Surrogate-model predictions

{"formula": "hexagonal LaGa₂ (101̄2) on tetragonal Cu₂CdSiTe₄ (001)", "xc": "ML-predicted r2SCAN+rVV10", "remark": "this method failed a lab check: work of separation", "work of separation per unit area [J/m^2]": 1.61}
{"formula": "cubic SmRh (110) on cubic CoSi (110)", "xc": "ML-predicted r2SCAN+rVV10", "work of separation per unit area [J/m^2]": 3.15}
{"formula": "cubic Ir₂P (110) on cubic LiTl (100)", "xc": "ML-predicted r2SCAN+rVV10", "work of separation per unit area [J/m^2]": 2.45}
{"formula": "cubic YIr₂ (110) on cubic Nb₃Pt (110)", "xc": "ML-predicted r2SCAN+rVV10", "work of separation per unit area [J/m^2]": 5.77}
{"formula": "tetragonal BaO₂ (001) on hexagonal SrAgP (0001)", "xc": "ML-predicted r2SCAN+rVV10", "work of separation per unit area [J/m^2]": 0.81}
{"formula": "tetragonal Nb₅Si₃ (101) on monoclinic Ta₂O₅ (100)", "xc": "ML-predicted r2SCAN+rVV10", "remark": "this method failed a lab check: work of separation", "work of separation per unit area [J/m^2]": 2.34}
{"formula": "rhombohedral NaNO₃ (0001) on tetragonal Ba₂TiSi₂O₈ (100)", "xc": "ML-predicted r2SCAN+rVV10", "work of separation per unit area [J/m^2]": 0.79}
{"formula": "orthorhombic P (010) on cubic CdTe (100)", "xc": "ML-predicted r2SCAN+rVV10", "work of separation per unit area [J/m^2]": 0.3}
{"formula": "cubic NbIr₃ (111) on cubic Ni (100)", "xc": "ML-predicted r2SCAN+rVV10", "work of separation per unit area [J/m^2]": 4.84}
{"formula": "HfO₂ (100) [Pca2₁] on rhombohedral InBO₃ (101̄4)", "xc": "ML-predicted r2SCAN+rVV10", "work of separation per unit area [J/m^2]": 1.32}
{"formula": "cubic GaAs (100) on orthorhombic Pb₂OClF (010)", "xc": "ML-predicted r2SCAN+rVV10", "work of separation per unit area [J/m^2]": 1.14}
{"formula": "orthorhombic PtSi (101) on cubic PrPt₂ (110)", "xc": "ML-predicted r2SCAN+rVV10", "work of separation per unit area [J/m^2]": 3.1}